Surrogate-model predictions

film of Cmcm TaB(010) on C2/m NbTe2(20-1)
functional: ML-estimated r²SCAN+rVV10
ideal work of separation (W_sep): 2.6 J/m^2

Fm-3m Ca(110) on Fm-3m SrF2(110)
functional: ML-estimated r²SCAN+rVV10
remark: this method failed a lab check: work of separation
ideal work of separation (W_sep): 1.1 J/m^2

film of Fd-3m TiW(110) [bcc (110)] on R-3m KLaO2(10-14)
functional: ML-estimated r²SCAN+rVV10
remark: this method failed a lab check: work of separation
ideal work of separation (W_sep): 1.2 J/m^2

film of P63/mmc MnAs(10-10) on Fm-3m CaS(100)
functional: ML-estimated r²SCAN+rVV10
remark: this method failed a lab check: work of separation
ideal work of separation (W_sep): 0.5 J/m^2

film of F-43m LuNiSb(100) on P4/nmm BaHCl(001)
functional: ML-estimated r²SCAN+rVV10
ideal work of separation (W_sep): 1 J/m^2

film of P63/mmc RhTe(10-10) on P6/mmm SrPd5(10-10)
functional: ML-estimated r²SCAN+rVV10
ideal work of separation (W_sep): 2.1 J/m^2

film of P42/mnm MgF2(100) on P-3m1 SnS2(0001)
functional: ML-estimated r²SCAN+rVV10
ideal work of separation (W_sep): 0.2 J/m^2

film of Im-3m V(110) on P21/m NbSe3(001)
functional: ML-estimated r²SCAN+rVV10
ideal work of separation (W_sep): 3.4 J/m^2